Estimated by a model fitted to DFT

Task: estimate the ML-estimated r2SCAN+rVV10 result for Cu2ZnSnS4(100) (I-4)/SrMoO4(001) (I41/a).
Answer: separation work 0.45 J m-2

Q: What does ML-estimated r2SCAN+rVV10 give for TaB2(10-12) (P6/mmm)/NiMnSb(110) (F-43m)?
A: The separation work is 3.02 J m-2.

Q: What does ML-estimated r2SCAN+rVV10 give for Cmc21 Sr2Nb2O7(010) on I-42d AgAlS2(101)?
A: The separation work is 0.63 J m-2.

Q: What does ML-estimated r2SCAN+rVV10 give for KTaO3(100) (Pm-3m)/NaCl(110) (Fm-3m)?
A: The separation work is 0.67 J m-2.